This document contains no calculations or measurements, only machine-learned estimates of what each named method would give. Some random noise has been added.

We consider a substitutional Be atom at the EuSi2/Si (110) interface (remark: an idealized interface), for which the ML-estimated DFT (r2SCAN) segregation energy per dopant atom is about -2.3 eV.
The energy of segregation (dopant at the optimal interface site minus dopant in the semiconductor) for Ti3Au on Si (001) with substitutional Sb on the Si site at the interface (remark: an idealized interface), according to ML-estimated DFT (r2SCAN), is about -0.9 eV.
The entry for the Y0.9Hf0.1O1.55/SiGe3 (001) heterointerface hosting one Ta atom in an interstitial position (remark: an idealized interface; a learned potential made the glass) records the ML-estimated DFT (r2SCAN) segregation energy per atom (most stable interface position minus a position inside the semiconductor) as -3.7 eV.
Turning to the Nb3Ge/Si (111) heterointerface hosting interstitial Ta (remark: an idealized interface), the ML-estimated DFT (r2SCAN) segregation energy amounts to about -3.4 eV.
The ML-estimated DFT (r2SCAN) number for the dopant segregation energy (best interface site relative to the semiconductor interior, negative if the interface is preferred) of the Co_i defect located at the Ge (001)/V5Si3 boundary (remark: an idealized interface) is -2.52 eV.
For reference, the ML-estimated DFT (r2SCAN) interface segregation energy for the S_i defect at an interface site in the Ni/SiGe (110) stack (remark: an idealized interface) is -3.4 eV.
For one Sn atom in place of a host Ge atom at the plane of contact between La5Si3 and Ge (001) (remark: an idealized interface), we find the ML-estimated DFT (r2SCAN) dopant segregation energy (positive if the dopant prefers the semiconductor interior to every interface site) to be -0.26 eV.
For a system consisting of a single Cu interstitial at the junction of Mo3Si and Si (110) (remark: an idealized interface), the ML-estimated DFT (r2SCAN) segregation energy (dopant energy at the best interface site minus that inside the semiconductor) is -1.9 eV.
According to ML-estimated DFT (r2SCAN), the segregation energy (dopant energy at the best interface site minus that inside the semiconductor) for an extra Co atom between lattice sites at the interface of PdGe on Ge (111) (remark: an idealized interface) equals about -2.25 eV.
The value we adopt for the ML-estimated DFT (r2SCAN) segregation energy (best interface site versus semiconductor bulk, negative values favour pile-up) of S on the Si sublattice at the YGe/Si (110) interface (remark: an idealized interface) is -3.3 eV.
The segregation energy (final minus initial energy as the dopant leaves the semiconductor interior for the best interface site) that ML-estimated DFT (r2SCAN) assigns to the Mn interstitial sitting between the Mn5Ge3 film and the SiGe (110) surface (remark: an idealized interface) is -2.1 eV.
The ML-estimated DFT (r2SCAN) functional places the best-site segregation energy for substitutional S on the Si site at the interface of Lu5Si3 on Si (001) (remark: an idealized interface) at about -3.2 eV.
The segregation energy per atom (most stable interface position minus a position inside the semiconductor) obtained with ML-estimated DFT (r2SCAN) for one Hf atom in an interstitial position at the HfO2/Si (001) interface (remark: an idealized interface; a learned potential made the glass) is -2.70 eV.
When MoN on Si (110) with Sb substituting for Si at the interface (remark: an idealized interface) is treated with ML-estimated DFT (r2SCAN), the interfacial segregation energy (energy at the preferred interface site, taking the semiconductor interior as zero) is about -0.6 eV.
ML-estimated DFT (r2SCAN) predicts the bulk-to-interface transfer energy (dopant energy at the best interface site minus that in the semiconductor) for the Zn interstitial at the interface between NiSi and SiGe (110) (remark: an idealized interface) to be -1.6 eV.
For the bulk-to-interface transfer energy (dopant energy at the best interface site minus that in the semiconductor) for a single Al interstitial at the junction of Sr and Si (111) (remark: an idealized interface), the ML-estimated DFT (r2SCAN) value is -2.85 eV.
